Estimated by a model fitted to DFT

Pnma GdAlO3(100) on I4/mmm Na3PaF8(110) / ML-r2SCAN+rVV10 / work of interfacial separation 0.95 J/m2